{"compound": "Y2V4Al3C3", "space_group": "C2/c", "method": "ML-r²SCAN", "root-mean-square Fermi velocity [×10⁵ m/s]": 1.8}
{"compound": "tetragonal La₂AuZn", "space_group": "P4/mmm", "method": "ML-r²SCAN", "root-mean-square Fermi velocity [×10⁵ m/s]": 5.1}
{"compound": "orthorhombic PtCuSi₂", "space_group": "Pnma", "method": "ML-r²SCAN", "root-mean-square Fermi velocity [×10⁵ m/s]": 6.9}
{"compound": "Nb4InYC2", "space_group": "P-6m2", "method": "ML-r²SCAN", "root-mean-square Fermi velocity [×10⁵ m/s]": 3.8}
{"compound": "Ta2Mn4Ga3C3", "space_group": "C2/c", "method": "ML-r²SCAN", "root-mean-square Fermi velocity [×10⁵ m/s]": 2.4}
{"compound": "tetragonal CrMg₂BiSi", "space_group": "I4mm", "method": "ML-r²SCAN", "root-mean-square Fermi velocity [×10⁵ m/s]": 6.0}
{"compound": "hexagonal Se₅K₃", "space_group": "P6₃/mcm", "method": "ML-r²SCAN", "root-mean-square Fermi velocity [×10⁵ m/s]": 5.1}
{"compound": "orthorhombic La₆Ru₅Sn", "space_group": "Immm", "method": "ML-r²SCAN", "root-mean-square Fermi velocity [×10⁵ m/s]": 4.0}
{"compound": "tetragonal Ba₂CaBePd₂N₄", "space_group": "P4/mmm", "method": "ML-r²SCAN", "root-mean-square Fermi velocity [×10⁵ m/s]": 2.8}
{"compound": "Ca2Mg3ZrNi6Pt4", "space_group": "P-3m1", "method": "ML-r²SCAN", "root-mean-square Fermi velocity [×10⁵ m/s]": 3.3}
{"compound": "triclinic PdIn₈Sb₂", "space_group": "P-1", "method": "ML-r²SCAN", "root-mean-square Fermi velocity [×10⁵ m/s]": 7.7}
{"compound": "monoclinic As₆Ge₂SeTe₃", "space_group": "C2/m", "method": "ML-r²SCAN", "root-mean-square Fermi velocity [×10⁵ m/s]": 4.8}
{"compound": "monoclinic Mg₂Ti₃Zn₆BPt₅", "space_group": "Cm", "method": "ML-r²SCAN", "root-mean-square Fermi velocity [×10⁵ m/s]": 3.2}
{"compound": "monoclinic Sb₃Al₂Be₂", "space_group": "C2/m", "method": "ML-r²SCAN+rVV10", "root-mean-square Fermi velocity [×10⁵ m/s]": 6.6}
{"compound": "tetragonal La₃AlIn₁₅Pd₂", "space_group": "P4/mmm", "method": "ML-r²SCAN", "root-mean-square Fermi velocity [×10⁵ m/s]": 6.9}
{"compound": "monoclinic SrAlTeNi₆", "space_group": "Cm", "method": "ML-r²SCAN", "root-mean-square Fermi velocity [×10⁵ m/s]": 2.3}
{"compound": "Ho3CoIn3Ge2", "space_group": "P-62m", "method": "ML-r²SCAN", "root-mean-square Fermi velocity [×10⁵ m/s]": 4.6}
{"compound": "GaFe7SiPt7", "space_group": "C2/m", "method": "ML-r²SCAN", "root-mean-square Fermi velocity [×10⁵ m/s]": 4.6}
{"compound": "monoclinic Y₂OsGa₃", "space_group": "Cm", "method": "ML-r²SCAN", "root-mean-square Fermi velocity [×10⁵ m/s]": 3.5}
{"compound": "trigonal SrZrCo₂As₄Ir₂", "space_group": "P3m1", "method": "ML-r²SCAN", "root-mean-square Fermi velocity [×10⁵ m/s]": 3.0}
{"compound": "monoclinic Cu₂Ni₇", "space_group": "C2/m", "method": "ML-r²SCAN", "root-mean-square Fermi velocity [×10⁵ m/s]": 3.8}
{"compound": "tetragonal Ti₂NRh", "space_group": "P4/mmm", "method": "ML-r²SCAN", "root-mean-square Fermi velocity [×10⁵ m/s]": 4.1}
{"compound": "monoclinic scandium disilicide", "space_group": "C2/m", "method": "ML-r²SCAN", "root-mean-square Fermi velocity [×10⁵ m/s]": 4.6}
{"compound": "orthorhombic Cr₂NiCo", "space_group": "Pmmn", "method": "ML-r²SCAN", "root-mean-square Fermi velocity [×10⁵ m/s]": 2.2}
{"compound": "hexagonal La₆RhZr₂", "space_group": "P-62m", "method": "ML-r²SCAN", "root-mean-square Fermi velocity [×10⁵ m/s]": 2.4}
{"compound": "monoclinic Mo₂SbS₂", "space_group": "P2₁/m", "method": "ML-r²SCAN", "root-mean-square Fermi velocity [×10⁵ m/s]": 3.7}
{"compound": "cubic PdMnAgIn", "space_group": "F-43m", "method": "ML-r²SCAN", "root-mean-square Fermi velocity [×10⁵ m/s]": 10}
{"compound": "NbInP2", "space_group": "P4/mmm", "method": "ML-r²SCAN", "root-mean-square Fermi velocity [×10⁵ m/s]": 6.8}
{"compound": "Ba2Pt2Al", "space_group": "Fdd2", "method": "ML-r²SCAN", "root-mean-square Fermi velocity [×10⁵ m/s]": 2.8}
{"compound": "tetragonal ScCuBi₂", "space_group": "I4/mmm", "method": "ML-r²SCAN", "root-mean-square Fermi velocity [×10⁵ m/s]": 7.5}
{"compound": "tetragonal V₄Ni₅", "space_group": "I4/mmm", "method": "ML-r²SCAN", "root-mean-square Fermi velocity [×10⁵ m/s]": 1.7}
{"compound": "Sr5RhZn3", "space_group": "P-3m1", "method": "ML-r²SCAN", "root-mean-square Fermi velocity [×10⁵ m/s]": 3.6}